bilayer of Sb2Se3 / ML-r2SCAN+rVV10 (remark: this method failed a lab check) / work of separation: 0.30 J/m²
TiNb2Ge2 [P4/mbm] / ML-r²SCAN / plasma frequency: 2.3 eV
rhombohedral MgZnSeS [R3m, rhombohedral], Al_{Mg} / ML-HSE06 (remark: further charges may be stable) / transition level above valence band (+1/0): 3.0 eV
hexagonal AlCoO3(11-20) slab [P63cm, hexagonal] / an ML model of the study of adsorption in HSE06+D4 (starting from r2SCAN's structures) / adsorption energy of F by HSE06+D4: 0.5 eV
Ni(111) on Ta2Si(112) (CuAl2 structure) / ML-r2SCAN+rVV10 (remark: this method failed a lab check) / work of separation: 4.6 J/m²
trigonal Mg14MnBi [P-31m, trigonal] / ML-r²SCAN / bulk modulus: 41 GPa
triclinic CsSe4S5 [P1, triclinic] / ML-r2SCAN+rVV10 / formation energy: -0.2 eV/atom
Co(0001)/Ta2O5(110) (B-type pentoxide structure) interface / ML-r2SCAN+rVV10 with HSE06 band edges / electron barrier: 1.8 eV
CaNi–a-SiO2 interface / ML-r²SCAN (remark: a learned potential made the glass; this method failed a lab check) / effective work function: 3.0 eV
crystalline Ir3Ru–a-HfO2 interface / ML-r²SCAN (remark: a learned potential made the glass) / unrelaxed work of separation: 1.5 J/m²
P4/nmm NaMgAs(001) on P63/mmc V2GaC(0001) / ML-r2SCAN+rVV10 (remark: this method failed a lab check) / work of separation: 1.3 J/m²
ML PdS2 in contact with NiSi2(111) / ML-r2SCAN+rVV10 with HSE06 band edges (remark: this method failed a lab check) / electron barrier: 0.7 eV
crystalline Ag3Zr on amorphous ZrO2 / ML-r²SCAN (remark: a learned potential made the glass; this method failed a lab check) / effective work function: 3.7 eV
monoclinic AgZnInSe3 [Cm, monoclinic], Al_{i} / an ML model of the study of a defect (r2SCAN+rVV10, against HSE06's band edges) (remark: further charges may be stable) / defect's formation energy in mid-gap, under the growth that favours it: 2.6 eV
Ga2SiTe [P-4m2] / ML-r²SCAN (remark: without LO-TO splitting) / highest zone-center phonon frequency: 399 cm-1
Hf(0001)/TiO2-terminated BaTiO3(001) (cubic perovskite structure) interface / ML-r2SCAN+rVV10 with HSE06 band edges / electron barrier: -0.1 eV